ML estimates for real and hypothetical materials

ML-r²SCAN run on Pd4PtAg3 (C2/m), pair of Pd_Pt and Pt_Pd antisite defects, charge: 0 finished: energy to exchange two nearby atoms = -0.09 eV
ML-r²SCAN run on TaAs2 (P6422), pair of As_Ta and Ta_As antisite defects, charge: 0 finished: energy to exchange two nearby atoms = 4.60 eV
ML-r2SCAN+U run on TlUO3 (Pm-3m), pair of Tl_U and U_Tl antisite defects, charge: 0 finished: energy to exchange two nearby atoms = 3.43 eV
ML-r²SCAN run on YIn2 (Imma), In and Y on each other's sites, charge: 0 finished: energy to exchange two nearby atoms = 2.29 eV
ML-r²SCAN run on Ti5Ge3 (I4/mcm), pair of Ti_Ge and Ge_Ti antisite defects, charge: 0 finished: energy to exchange two nearby atoms = 2.95 eV
ML-r²SCAN run on Sc4FeIr3 (I4/mmm), pair of Fe_Ir and Ir_Fe antisite defects, charge: 0 finished: energy to exchange two nearby atoms = -0.09 eV
ML-r²SCAN run on YSb3P3IrRu3 (P4/mmm), pair of Ir_Ru and Ru_Ir antisite defects, charge: 0 finished: energy to exchange two nearby atoms = 0.28 eV
ML-r2SCAN+U run on AlTlNiBiO6 (#9), aluminum–bismuth anti-site defect pair, charge: 0 finished: energy to exchange two nearby atoms = 1.20 eV